Hf₅CoSb₂ in I4/mcm, (210) slab
functional: ML-r²SCAN
specific surface energy: 1.48 J/m²

CuTe3As3Pd6 in P-1, (11-1) surface
functional: ML-r2SCAN+rVV10
specific surface energy: 0.70 J/m²